Machine-learning estimates, not calculations

## bixbyite In2O3 (space group Ia-3, No. 206), Se_O–Si_In complex
ML-predicted HSE results
Eb for (Se_O-Si_In)^••••••• formed from Se_O^•••••• + Si_In^• (isolated defects minus complex): -0.1 eV

## ZrSiO4 (space group I4_1/amd, No. 141), P_Si–Mn_i complex
estimated HSE results
remark: shallow levels aren't counted
trap level Et − Ev (+4/+3): 1.35 eV

## m-ZrO2, F_O–P_Zr complex
surrogate HSE results
remark: shallow levels aren't counted
trap depth Ec − Et (0/-2): 0.54 eV

## 4H-SiC (space group P63mc), B on Si's site next to Lu on Si's site
ML-estimated HSE results
Eb for EF at the CBM (isolated defects minus complex): -0.17 eV

## cuprite Cu2O, Sn hopping between interstitial positions, neutral charge state
ML-estimated r²SCAN results
migration barrier: 0.47 eV

## monoclinic HfO2 (space group P21/c), C on O's site next to Re on Hf's site
ML-HSE results
remark: shallow levels aren't counted
trap level Et − Ev (+6/+5): 1.67 eV

## sinoite (Si2N2O), Ga_Si–O_N complex
ML-HSE results
remark: shallow levels aren't counted
trap level Et − Ev (0/-2): 5.4 eV

## α-quartz SiO2 (space group P3_221, No. 154), Ag_Si–B_Si complex
ML-predicted HSE results
remark: shallow levels aren't counted
acceptor ionization energy (0/-1): 1.69 eV

## θ-Al2O3, Si_Al–Si_O complex
ML-predicted HSE results
Eb for neutral pair from neutral constituents (isolated defects minus complex): 3.73 eV

## 2H-MoS2, Ga_Mo–N_S complex
ML-estimated HSE results
Eb for (Ga_Mo-N_S)′ formed from Ga_Mo′ + N_S^× (isolated defects minus complex): 0.21 eV

## wurtzite GaN (space group P6_3mc, No. 186), Nb_Ga–Sc_Ga complex
ML-HSE results
Eb for (Nb_Ga-Sc_Ga)^• formed from Nb_Ga^• + Sc_Ga^× (isolated defects minus complex): 0.24 eV

## diamond cubic Si (space group Fd-3m, No. 227), In_Si–La_Si complex
ML-predicted HSE results
remark: shallow levels aren't counted
trap level Et − Ev (+2/+1): 0.03 eV

## bromellite (BeO), Ga_O–H_i complex
ML-predicted HSE results
remark: shallow levels aren't counted
trap depth Ec − Et (+2/0): 6.84 eV

## BN (space group F-43m, No. 216), La_B–Sb_B complex
ML-predicted HSE results
remark: shallow levels aren't counted
trap level Et − Ev (+1/0): 3.8 eV

## B1 MgO, Be_i–Mg_i complex
ML-estimated HSE results
remark: shallow levels aren't counted
trap level Et − Ev (+1/0): 6 eV

## 2H-WSe2 (space group P6_3/mmc, No. 194), Te_Se–Vac_W complex
ML-predicted HSE results
Eb for (Te_Se-Vac_W)′′ formed from Te_Se^× + Vac_W′′ (isolated defects minus complex): 0.6 eV

## zinc-blende GaP, O_P–Be_i complex
surrogate HSE results
Eb for neutral pair from neutral constituents (isolated defects minus complex): 1.2 eV

## zinc-blende ZnS, Hf hopping between interstitial positions, 4+ charge state
surrogate r²SCAN results
migration barrier: 1.75 eV

## diamond-cubic C, vanadium hopping between interstitial positions, 2+ charge state
ML-predicted r²SCAN results
migration barrier: 2.41 eV

## zinc-blende Si0.5Ge0.5 (space group F-43m, No. 216), O_Ge–Pd_Si complex, ordered alloy structure
ML-predicted HSE results
remark: shallow levels aren't counted
trap depth Ec − Et (0/-1): 0.32 eV

## wurtzite ZnO, C_O–Sn_Zn complex
surrogate HSE results
remark: shallow levels aren't counted
trap level Et − Ev (+2/+1): 0.73 eV

## β-Ga2O3 (space group C2/m, No. 12), Mo_Ga–Zr_Ga complex
ML-HSE results
Eb for neutral pair from neutral constituents (isolated defects minus complex): 0.08 eV

## beta-Si3N4, Y_Si–Vac_Si complex
surrogate HSE results
remark: shallow levels aren't counted
trap level Et − Ev (-1/-2): 2.01 eV

## ordered Hf0.5Zr0.5O2 (space group Pc, No. 7), Ta_Hf–W_Zr complex, ordered alloy structure
ML-estimated HSE results
Eb for neutral pair from neutral constituents (isolated defects minus complex): 0.28 eV

## diamond-cubic Ge (space group Fd-3m, No. 227), Li_i–Li_i complex
ML-estimated HSE results
Eb for (Li_i-Li_i)^•• formed from Li_i^• + Li_i^• (isolated defects minus complex): -0.24 eV

## BAs (space group F-43m), Cd migration by the vacancy mechanism, zinc-blende, on B's site, paired with a vacancy of B, charge +2
ML-predicted HSE results
migration barrier: 3.46 eV

## ZnTe (space group F-43m), interstitial F next to interstitial H
ML-estimated HSE results
Eb for (F_i-H_i)^× formed from F_i′ + H_i^• (isolated defects minus complex): 0.81 eV

## zinc-blende GaAs, Ga_As–F_i complex
ML-HSE results
Eb for neutral pair from neutral constituents (isolated defects minus complex): 1.08 eV

## rutile TiO2, Be_Ti–Vac_O complex
ML-predicted HSE results
Eb for (Be_Ti-Vac_O)^× formed from Be_Ti′′ + Vac_O^•• (isolated defects minus complex): 0.62 eV

## tetragonal TiSrO3 (space group I4/mcm, No. 140), Vac_O–Fe_i complex
estimated HSE results
Eb for (Vac_O-Fe_i)^••••• formed from Vac_O^•• + Fe_i^••• (isolated defects minus complex): -0.02 eV

## wurtzite AlN (space group P6_3mc, No. 186), Se_N–Se_N complex
surrogate HSE results
Eb for neutral pair from neutral constituents (isolated defects minus complex): 0.46 eV

## CuAu-type In0.5Ga0.5As, Vac_Ga–Cu_i complex, ordered alloy structure
surrogate HSE results
Eb for (Vac_Ga-Cu_i)′ formed from Vac_Ga′′ + Cu_i^• (isolated defects minus complex): 1.27 eV